{"formula": "Fm-3m Na2O(111) on Pm-3m ScF3(100)", "xc": "ML-r2SCAN+rVV10 with HSE06 band edges", "VBO (Na₂O − ScF₃) [eV]": 6.23}
{"formula": "amorphous Si68Y28Ta4 oxide", "xc": "ML-DFT-HSE06", "remark": "a learned potential made the glass", "predicted band gap E_g including band-tail states [eV]": 5.68}
{"formula": "LiSiBO₄", "sg": "Pc", "case": "missing O atom", "xc": "an ML model of the study of a defect (r2SCAN, against HSE06's band edges)", "remark": "further charges may be stable", "energy of formation of the defect with the Fermi energy at the gap centre, in the growth limit that favours it [eV]": 1.99}
{"formula": "BaSbO₂Cl", "sg": "Cmcm", "case": "N substituting for Sb", "xc": "ML-r2SCAN with HSE06 band edges", "remark": "further charges may be stable", "transition level ε(0/-1) measured from the VBM [eV]": 2.26}
{"formula": "Tl8In7SbTe2Se14", "sg": "P1", "xc": "ML-HSE06+D3", "remark": "without LO-TO splitting", "highest optical phonon frequency at Γ [cm⁻¹]": 226}
{"formula": "CaVO(PO₄)", "sg": "C2/c", "xc": "ML-r2SCAN+U", "elastic shear modulus [GPa]": 60}
{"formula": "Ti₅Cr₇AgPd₃Au₂", "sg": "I4/m", "xc": "ML-DFT-r2SCAN", "unscreened plasma frequency [eV]": 2.30}
{"formula": "HfSiO₄–IrPt interface, with 2 O/nm² at the interface", "xc": "ML-DFT-r2SCAN", "remark": "a learned potential made the glass; this method failed a lab check", "effective work function [eV]": 5.74}
{"formula": "Hf₃Te₂(001) (I4/mmm) on a MgO(100) (Fm3̄m) substrate", "xc": "ML-r2SCAN+rVV10 with HSE06 band edges", "remark": "this method failed a lab check", "Schottky barrier to the conduction band [eV]": 4.54}
{"formula": "SrNb2O6", "sg": "C2/c", "case": "(100) surface", "xc": "ML-r2SCAN+rVV10", "VBM depth below vacuum [eV]": 6.24}
{"formula": "crystalline Al3TaC4 on amorphous Al2O3 with 7 O/nm² between them", "xc": "ML-DFT-r2SCAN", "remark": "a learned potential made the glass", "unrelaxed W_sep [J m-2]": 2.00}
{"formula": "ScWGe₂", "sg": "Pbam", "case": "(100) surface", "xc": "ML-DFT-r2SCAN", "vacuum work function [eV]": 4.01}
{"formula": "Sr₃CaGeN₄", "sg": "Pnna", "xc": "ML-DFT-r2SCAN", "predicted band-gap energy [eV]": 1.76}
{"formula": "Lu₂SiO₅(201̄) (C2/c) deposited on ZnSe(110) (F4̄3m)", "xc": "ML-r2SCAN+rVV10", "remark": "this method failed a lab check", "interface separation energy [J m-2]": 0.74}
{"formula": "Y₄In₂Ga₃N₉", "sg": "P4̄m2", "case": "at 300 kelvin", "xc": "ML-DFT-r2SCAN", "isotopically pure lattice thermal conductivity [W m-1 K-1]": 9.7}
{"formula": "BeSn2N2", "sg": "P1", "xc": "ML-r2SCAN+rVV10", "predicted band-gap energy [eV]": 0.00}
{"formula": "PbI₂(0001) (P6₃mc) [4H polytype] deposited on LaBr₃(101̄1) (P6₃/m)", "xc": "ML-r2SCAN+rVV10", "remark": "this method failed a lab check", "interface separation energy [J m-2]": 0.14}
{"formula": "Aurivillius-phase strontium bismuth niobium oxide", "sg": "Cmc2₁", "xc": "ML-DFT-r2SCAN", "average LTC at 300 K excluding isotope scattering, from r2SCAN Boltzmann transport calculations [W m-1 K-1]": 1.42}
{"formula": "CaSn₂Mg₉", "sg": "R3̄m", "xc": "ML-DFT-r2SCAN", "compression modulus [GPa]": 41.5}
{"formula": "SrCuScSe₂S", "sg": "Cmcm", "xc": "ML-DFT-r2SCAN", "hole effective mass m_p* [m0]": 0.70}
{"formula": "La3AgGeSe7", "sg": "C2/m", "xc": "ML-DFT-HSE06", "predicted band-gap energy [eV]": 1.98}
{"formula": "CdAlPS", "sg": "R3m", "case": "temperature: 300", "xc": "ML-DFT-r2SCAN", "average LTC at 300 K excluding isotope scattering, from r2SCAN Boltzmann transport calculations [W m-1 K-1]": 19.4}
{"formula": "InGaO₃(0001) (P6₃/mmc)/TiO₂(100) (P4₂/mnm)", "xc": "ML-r2SCAN+rVV10 with HSE06 band edges", "VBO (InGaO₃ − TiO₂) [eV]": -0.57}
{"formula": "Mg4TeSe2S", "sg": "Pmn21", "case": "temperature: 300", "xc": "ML-DFT-r2SCAN", "average LTC at 300 K excluding isotope scattering, from r2SCAN Boltzmann transport calculations [W m-1 K-1]": 9.2}
{"formula": "Sr3Co6Sn5", "sg": "R-3", "xc": "ML-DFT-r2SCAN", "predicted band-gap energy [eV]": 0.00}
{"formula": "Al₂O₃–crystalline W₃Rh interface, with 2 O/nm² at the interface", "xc": "ML-DFT-r2SCAN", "remark": "a learned potential made the glass; this method failed a lab check", "effective work function [eV]": 4.51}
{"formula": "MoTe₂(001) (P2₁/m) on a Sb₂S₃(100) (Pnma) substrate", "xc": "ML-r2SCAN+rVV10 with HSE06 band edges", "remark": "this method failed a lab check", "Schottky barrier to the conduction band [eV]": 0.80}
{"formula": "melt-quenched amorphous Si₀.₈₅Sc₀.₀₉Mg₀.₀₆O₀.₉₇N₀.₆₂", "xc": "an ML model of a learned potential", "volumetric mass density [g/cc]": 2.73}
{"formula": "K₄CoO₄", "sg": "P1̄", "xc": "ML-r2SCAN+U", "ΔE_f [eV atom⁻¹]": -1.46}
{"formula": "Cs₃RbH₄", "sg": "I4/mmm", "xc": "ML-r2SCAN+rVV10", "hole effective mass m_p* [m0]": 0.70}
{"formula": "Lu₂CuO₄", "sg": "P2₁/c", "xc": "ML-r2SCAN+U", "compression modulus [GPa]": 154}
{"formula": "melt-quenched amorphous Se₃₁As₂₉Te₂₁Ge₁₉", "xc": "ML-DFT-HSE06", "remark": "a learned potential made the glass", "predicted bandgap energy with band tails omitted [eV]": 1.72}